ML-r2SCAN gives BaPb₂AtF₅ (P4/nmm) a SOC-corrected formation energy of -2.7 eV atom⁻¹.

ML-r2SCAN predicts that Ba₆CoAg₉SnSb₁₂Rh₃ (P4̄m2) has an interband imaginary permittivity ε″ at 0.5 eV of 56.

ML-r2SCAN predicts that CaLaGa₃OS₆ (Cmm2) (at 300 kelvin) has a κph with boundary scattering for 100 nm grains of 1.4 W/m·K.

ML-r2SCAN+rVV10 predicts that La₄AuBi₂As₂ (C2/m) has a density of states at the Fermi energy of 0.29 per eV per atom.